Neural-network predictions (not first-principles results).

With ML-r2SCAN+rVV10 with HSE06 band edges, we obtain for the WC-type ZrTe (10-11)/orthorhombic Bi2TeO5 (100) interface (remark: this method failed a lab check) an electron barrier of 0.7 eV.
With ML-r2SCAN+rVV10 with HSE06 band edges, we obtain for the body-centered tetragonal In (110)/cubic NaCl (100) interface (remark: this method failed a lab check) an electron barrier of 2.8 eV.
Calculations on the L12 ScRh3 (100)/rhombohedral Ga2O3 (10-11) interface with ML-r2SCAN+rVV10 with HSE06 band edges (remark: this method failed a lab check) yield an electron barrier of 0.6 eV.
With ML-r2SCAN+rVV10 with HSE06 band edges, we obtain for the hexagonal TaS2 (0001)/hexagonal GaN (11-20) interface, lattice match 2 (remark: this method failed a lab check) an electron barrier of 2.4 eV.
With ML-r2SCAN+rVV10 with HSE06 band edges, we obtain for the hexagonal Be (10-10)/triclinic CaGe2O5 (100) interface (remark: this method failed a lab check) an electron barrier of 0.6 eV.
With ML-r2SCAN+rVV10 with HSE06 band edges, we obtain for the tetragonal Nb3B2 (100)/orthorhombic TlI (001) interface (remark: this method failed a lab check) an electron barrier of 0.6 eV.
With ML-r2SCAN+rVV10 with HSE06 band edges, we obtain for the monoclinic Pd5B2 (201)/tetragonal Ba2SnO4 (001) interface (remark: this method failed a lab check) an electron barrier of 1.8 eV.
Calculations on the fluorite-type NiSi2 (110)/monoclinic Cu2SiS3 (010) interface with ML-r2SCAN+rVV10 with HSE06 band edges (remark: this method failed a lab check) yield an electron barrier of 1.5 eV.
With ML-r2SCAN+rVV10 with HSE06 band edges, we obtain for the CsCl-type NdCd (100)/rhombohedral InF3 (10-14) interface (remark: this method failed a lab check; 4f levels left out) an electron barrier of -0.1 eV.
Calculations on the hexagonal Pt2Si3 (10-10)/cubic Si (100) interface with ML-r2SCAN+rVV10 with HSE06 band edges (remark: this method failed a lab check) yield an electron barrier of 0.7 eV.
Calculations on the hexagonal Zr (0001)/tetragonal Si3Ge (110) [diamond structure (100)] interface, lattice match 4 with ML-r2SCAN+rVV10 with HSE06 band edges (remark: this method failed a lab check) yield an electron barrier of 0.4 eV.
With ML-r2SCAN+rVV10 with HSE06 band edges, we obtain for the fcc Ni (100)/cubic SrO (100) interface (remark: this method failed a lab check) an electron barrier of 1.9 eV.
Calculations on the α-W (100)/cubic InSb (100) interface with ML-r2SCAN+rVV10 with HSE06 band edges (remark: this method failed a lab check) yield an electron barrier of -0.1 eV.
With ML-r2SCAN+rVV10 with HSE06 band edges, we obtain for Fm-3m Pt(110) on Fm-3m PbPo(100) (remark: this method failed a lab check) an electron barrier of -0.1 eV.
With ML-r2SCAN+rVV10 with HSE06 band edges, we obtain for the cubic MgAg (100)/rhombohedral Bi2Te2S (0001) interface (remark: this method failed a lab check) an electron barrier of -0.8 eV.
Calculations on the trigonal PtSe2 (0001)/hexagonal K3Sb (0001) interface with ML-r2SCAN+rVV10 with HSE06 band edges (remark: this method failed a lab check) yield an electron barrier of 0.6 eV.
With ML-r2SCAN+rVV10 with HSE06 band edges, we obtain for the α-Al (111)/hexagonal Li3As (0001) interface (remark: this method failed a lab check) an electron barrier of 0.2 eV.
Calculations on the cubic NbN (100)/cubic Rb2PtCl6 (111) interface with ML-r2SCAN+rVV10 with HSE06 band edges (remark: this method failed a lab check) yield an electron barrier of 0.6 eV.
With ML-r2SCAN+rVV10 with HSE06 band edges, we obtain for the tetragonal MoSi2 (101)/TiO2 (110) [P42/mnm] interface (remark: this method failed a lab check) an electron barrier of 0.4 eV.
Calculations on the face-centered cubic Ag (100)/orthorhombic Bi2SiO5 (100) interface, lattice match 3 with ML-r2SCAN+rVV10 with HSE06 band edges (remark: this method failed a lab check) yield an electron barrier of 0.9 eV.
With ML-r2SCAN+rVV10 with HSE06 band edges, we obtain for the NiAs-type RhTe (10-11)/orthorhombic SrH2 (100) interface (remark: this method failed a lab check) an electron barrier of 1.9 eV.
With ML-r2SCAN+rVV10 with HSE06 band edges, we obtain for the tetragonal MoO2 (100)/hexagonal MgTe (11-20) interface (remark: this method failed a lab check) an electron barrier of 2.5 eV.
With ML-r2SCAN+rVV10 with HSE06 band edges, we obtain for the hexagonal AuSn (10-11)/cubic SrO (100) interface (remark: this method failed a lab check) an electron barrier of 2.3 eV.
Calculations on Pnma HfSi(110) on R3m InGaZnO4(11-20) with ML-r2SCAN+rVV10 with HSE06 band edges (remark: this method failed a lab check) yield an electron barrier of 0.0 eV.
Calculations on the rhombohedral SrSn2As2 (0001)/orthorhombic MoO3 (100) interface with ML-r2SCAN+rVV10 with HSE06 band edges (remark: this method failed a lab check) yield an electron barrier of 0.3 eV.
With ML-r2SCAN+rVV10 with HSE06 band edges, we obtain for Fm-3m CoSi2(111) on Pmc21 InGaN2(010) [wurtzite (10-10)] (remark: this method failed a lab check) an electron barrier of -0.1 eV.
With ML-r2SCAN+rVV10 with HSE06 band edges, we obtain for the hexagonal Mg (10-11)/rhombohedral NdAlO3 (10-11) interface (remark: this method failed a lab check; 4f levels left out) an electron barrier of 1.0 eV.
With ML-r2SCAN+rVV10 with HSE06 band edges, we obtain for the hexagonal MoN (10-10)/spinel Ag2MoO4 (111) interface (remark: this method failed a lab check) an electron barrier of 1.3 eV.
With ML-r2SCAN+rVV10 with HSE06 band edges, we obtain for the fcc Rh (100)/cubic BeSe (111)A interface (remark: this method failed a lab check) an electron barrier of 1.9 eV.
Calculations on the delafossite PtCoO2 (0001)/cubic YNiBi (110) interface with ML-r2SCAN+rVV10 with HSE06 band edges (remark: this method failed a lab check) yield an electron barrier of 0.2 eV.
With ML-r2SCAN+rVV10 with HSE06 band edges, we obtain for Pm-3m ZrRh3(100) on F-43m ZnS(110) (remark: this method failed a lab check) an electron barrier of 1.2 eV.
Calculations on the tetragonal MoO2 (100)/orthorhombic LiC (112) interface with ML-r2SCAN+rVV10 with HSE06 band edges (remark: this method failed a lab check) yield an electron barrier of 2.8 eV.